A fitted model's guesses:

When the Cr2 O1(111) surface [Fd-3m, #227] is calculated with ML-DFT-r2SCAN, the surface energy σ is 1.24 J m⁻².

We ran ML-DFT-r2SCAN on the Co1 Fe3(210) surface [P4/mmm, #123] and found that its surface energy σ is 2.83 J m⁻².

We ran ML-DFT-r2SCAN on the Pd12 Sn3 Ta1(103) surface [P4/mmm, #123] and found that its surface energy σ is 1.59 J m⁻².

When the F12 Fr4 Hg3 Rb1(211) surface [Im-3m, #229] is calculated with ML-DFT-r2SCAN, the surface energy σ is 0.29 J m⁻².

We ran ML-DFT-r2SCAN on the P2 Pd4 Sr1(011) surface [Amm2, #38] and found that its surface energy σ is 1.04 J m⁻².

When the Fe3 Mn1(221) surface [Pm-3m, #221] is calculated with ML-DFT-r2SCAN, the surface energy σ is 2.33 J m⁻².

When the Cu1 Fe2 Sc5(100) surface [I4/mcm, #140] is calculated with ML-DFT-r2SCAN, the surface energy σ is 1.32 J m⁻².

We ran ML-DFT-r2SCAN on the (10-1) surface of MnAlB2MoIrO10 [P21] and found that its surface energy σ is 1.26 J m⁻².

When the Ag1 Cu1 Ge1 Se4 Sr1(310) surface [I-4, #82] is calculated with ML-DFT-r2SCAN, the surface energy σ is 0.36 J m⁻².

When the As1 Br6 Cs2 Na1(111) surface [Fm-3m, #225] is calculated with ML-r2SCAN+rVV10, the surface energy σ is 0.25 J m⁻².

When the Li2 Nb1 Rb1 Se4(010) surface [Ama2, #40] is calculated with ML-r2SCAN+rVV10, the surface energy σ is 0.24 J m⁻².

When the Ga2 Pd10 Pt1 Sc7(100) surface [P-1, #2] is calculated with ML-DFT-r2SCAN, the surface energy σ is 1.41 J m⁻².

When the Bi1 Cs3 Te3(20-1) surface [C2/c, #15] is calculated with ML-r2SCAN+rVV10, the surface energy σ is 0.21 J m⁻².

When the (30-31) surface of MgCu2Al3 [P6/mmm] is calculated with ML-DFT-r2SCAN, the surface energy σ is 1.16 J m⁻².

When the Ir1 Sb1 Se4(01-1) surface [P-1, #2] is calculated with ML-r2SCAN+rVV10, the surface energy σ is 0.30 J m⁻².

We ran ML-r2SCAN+rVV10 on the At1 Li1 O6 Sr2(010) surface [C2/m, #12] and found that its surface energy σ is 0.97 J m⁻².